BaFe2Sb2 in I4/mmm by ML-r2SCAN => shear modulus 26.5 GPa
amorphous Si0.8Ga0.2N1.27 on 4H-SiC by ML-r2SCAN with hybrid band edges (remark: a learned potential made the glass; this method failed a lab check) => electron barrier 0.96 eV
PtUMgCaO6 in Cc by ML-r2SCAN => hole mass 5.0 m_e
strontium pyrovanadate in C2/m, substitutional silicon on the vanadium site (Si_V), in the growth environment that most promotes this defect by ML-r2SCAN with HSE06 band edges (remark: further charges may be stable) => formation energy with Fermi level in mid gap 1.21 eV